Machine-learning estimates, not calculations

Crystal, Case, Method, Remark, Energy of the -1/-2 transition above the valence band top [eV]
monoclinic HfO2, nearest-neighbor pair of a chromium atom at an interstitial site and selenium at an oxygen site, ML-estimated HSE06, shallow levels aren't counted, 5.41